Estimates for ideal, clean interfaces

When a film of Cu<sub>6</sub>Sn<sub>5</sub>(100) (C2/c) on Sr<sub>4</sub>P<sub>2</sub>O(001) (I4/mmm) is calculated with ML-estimated r2SCAN+rVV10 (remark: this method failed a lab check: work of separation), the work of separation per unit area is 1.21 J/m2.

When a film of Ti<sub>2</sub>AlC(0001) (P6<sub>3</sub>/mmc) on PtS(100) (P4<sub>2</sub>/mmc) is calculated with ML-estimated r2SCAN+rVV10 (remark: this method failed a lab check: work of separation), the work of separation per unit area is 3.82 J/m2.

When Pm-3m NdZn(110) on Fd-3m C(100) is calculated with ML-estimated r2SCAN+rVV10 (remark: this method failed a lab check: work of separation), the work of separation per unit area is 3.38 J/m2.

When a film of PdCoO<sub>2</sub>(0001) (R-3m) on GeSb<sub>2</sub>Te<sub>4</sub>(0001) (R-3m) is calculated with ML-estimated r2SCAN+rVV10 (remark: this method failed a lab check: work of separation), the work of separation per unit area is 2.36 J/m2.

We ran ML-estimated r2SCAN+rVV10 on a film of Ni(111) (Fm-3m) on VNi<sub>3</sub>(001) (I4/mmm) and found that its work of separation per unit area is 5.37 J/m2.

We ran ML-estimated r2SCAN+rVV10 on a film of ScSe(100) (Fm-3m) on DyNiSb(100) (F-43m) (remark: this method failed a lab check: work of separation) and found that its work of separation per unit area is 1.48 J/m2.

We ran ML-estimated r2SCAN+rVV10 on a film of MoP(0001) (P-6m2) on BaAu<sub>2</sub>P<sub>4</sub>(111) (Fddd) (remark: this method failed a lab check: work of separation) and found that its work of separation per unit area is 3.09 J/m2.

When a film of TiRe(100) (Pm-3m) on IrSi(010) (Pnma) is calculated with ML-estimated r2SCAN+rVV10, the work of separation per unit area is 4.55 J/m2.

We ran ML-estimated r2SCAN+rVV10 on a film of MgCu<sub>2</sub>(111) (Fd-3m) on CaCN<sub>2</sub>(11-20) (R-3m) (remark: this method failed a lab check: work of separation) and found that its work of separation per unit area is 0.85 J/m2.

When a film of MgS(100) (Fm-3m) on Au<sub>2</sub>O<sub>3</sub>(010) (Fdd2) is calculated with ML-estimated r2SCAN+rVV10, the work of separation per unit area is 2.1 J/m2.

When a film of NbGe<sub>2</sub>(10-10) (P6<sub>2</sub>22) on Co(10-10) (P6<sub>3</sub>/mmc) is calculated with ML-estimated r2SCAN+rVV10, the work of separation per unit area is 3.33 J/m2.

When a film of NbAs<sub>2</sub>(20-1) (C2/m) on ScSb(100) (Fm-3m) is calculated with ML-estimated r2SCAN+rVV10, the work of separation per unit area is 1.23 J/m2.

We ran ML-estimated r2SCAN+rVV10 on a film of YGe<sub>3</sub>(021) (Cmcm) on SrO(100) (Fm-3m) (remark: this method failed a lab check: work of separation) and found that its work of separation per unit area is 0.74 J/m2.

We ran ML-estimated r2SCAN+rVV10 on a film of Hf<sub>2</sub>Ge(211) (I4/mcm) on HfSi<sub>2</sub>(021) (Cmcm) and found that its work of separation per unit area is 3.17 J/m2.

We ran ML-estimated r2SCAN+rVV10 on a film of PbSe(110) (Fm-3m) on NaScO<sub>2</sub>(10-14) (R-3m) and found that its work of separation per unit area is 0.46 J/m2.

When a film of Nb<sub>3</sub>S<sub>4</sub>(10-10) (P6<sub>3</sub>/m) on Na(110) (Im-3m) is calculated with ML-estimated r2SCAN+rVV10, the work of separation per unit area is 1.19 J/m2.

We ran ML-estimated r2SCAN+rVV10 on a film of Hf<sub>3</sub>AlN(001) (Cmcm) on Pd<sub>3</sub>Sn(100) (Pm-3m) and found that its work of separation per unit area is 4.57 J/m2.

When LaBi(100) [Fm-3m] grown on Rb2PtCl6(100) [Fm-3m] is calculated with ML-estimated r2SCAN+rVV10 (remark: this method failed a lab check: work of separation), the work of separation per unit area is 0.35 J/m2.

When Ba(110) on an anatase-structured TiO<sub>2</sub>(001) substrate is calculated with ML-estimated r2SCAN+rVV10 (remark: this method failed a lab check: a work of adhesion's change between two substrates), the interface separation energy is 1.9 J/m2.

When a film of TbAs(100) (Fm-3m) on SrCaSi(001) (Pnma) is calculated with ML-estimated r2SCAN+rVV10 (remark: this method failed a lab check: work of separation), the work of separation per unit area is 1.02 J/m2.

We ran ML-estimated r2SCAN+rVV10 on a film of Ni(100) (Fm-3m) on SrZnO<sub>2</sub>(001) (Pnma) (remark: this method failed a lab check: work of separation) and found that its work of separation per unit area is 1.87 J/m2.

We ran ML-estimated r2SCAN+rVV10 on Pnma CaZrO3(010) on I-4 ZnGa2Se4(001) and found that its work of separation per unit area is 1.53 J/m2.

We ran ML-estimated r2SCAN+rVV10 on Pm-3m LaMg(100) on Fd-3m PrMg2(110) and found that its work of separation per unit area is 1.59 J/m2.

When a film of PdTe(10-10) (P6<sub>3</sub>/mmc) on PtCoO<sub>2</sub>(11-20) (R-3m) is calculated with ML-estimated r2SCAN+rVV10, the work of separation per unit area is 1.24 J/m2.